Crystal, Space group, Case, Functional, Remark, Transition level ε(+/0) measured from the VBM [eV]
KAsSe2, Cc, interstitial K, ML-HSE06, further charges may be stable, 1.67
anhydrous magnesium sulfate, Pnma, O_i, ML-r2SCAN with HSE06 band edges, further charges may be stable, 1.41
NaNpS2, R-3m, S on Na's site, ML-HSE06, further charges may be stable, 0.44
lead caproate, P-1, V_O, ML-r2SCAN with HSE06 band edges, further charges may be stable, 1.43
cadmium germanium nitride, I-42d, V_Cd, ML-r2SCAN with HSE06 band edges, further charges may be stable, 0.79
CaP2O6, C2/m, F on O's site, ML-HSE06, further charges may be stable, 4.57
BaLa2ZnS5, I4/mcm, Eu_La, ML-r2SCAN with HSE06 band edges, further charges may be stable, 0.22
C6H8N10S2Zn, P1, Cl_S, ML-HSE06, further charges may be stable, 1.62
Al2Sn(BO3)2F2, I41/amd, Sb on Sn's site, ML-r2SCAN with HSE06 band edges, further charges may be stable, 3.38
NaPrTe2, Fd-3m, Ta on Pr's site, ML-HSE06, further charges may be stable; 4f levels left out, 1.11
CuZnGaSe3, Cm, Mg_Cu, ML-r2SCAN with HSE06 band edges, further charges may be stable, 1.17
ordered K0.5Na0.5C, Pnma, V_C, ML-HSE06, further charges may be stable, 2.06
ZnInAlO4, Cmcm, Tb_Zn, ML-HSE06, further charges may be stable; 4f levels left out, 3.30
melilite-type dibarium magnesium disilicate, -, N_O, ML-DD-RSH-CAM, further charges may be stable, 2.31
Mg6SeS5, C2/m, Al_Mg, ML-r2SCAN with HSE06 band edges, further charges may be stable, 3.30
Ba2Nb2O7, Cmc21, H_i, ML-DD-RSH-CAM, further charges may be stable, 4.52
MgGeSb2, I-42d, Sn_Ge, ML-DD-RSH-CAM, further charges may be stable, 0.01
AgZn2GaO4, I-42m, Eu_Ag, ML-HSE06, further charges may be stable, 1.68
strontium thioindate, Fddd, Zn_In, ML-r2SCAN+rVV10 with HSE06 band edges, further charges may be stable, 0.60
Cs8In3BiSb8, I41/amd, V_Sb, ML-r2SCAN+rVV10 with HSE06 band edges, further charges may be stable, 0.68
Cu2CdSiSe2S2, C2, Y_Cd, ML-HSE06, further charges may be stable, 1.83
ordered AgInSe0.5S1.5, C2, V_In, ML-r2SCAN with HSE06 band edges, further charges may be stable, 0.45
elemental nitrogen, Amm2, C_N, ML-HSE06, further charges may be stable, 1.19
Sc2S3, Pnma, Hf on Sc's site, ML-HSE06, further charges may be stable, 1.50